At the ML-r2SCAN meta-GGA level, the F impurity in HCP Co at T = 700 K shows a free energy of segregation to grain boundaries of -1.12 eV.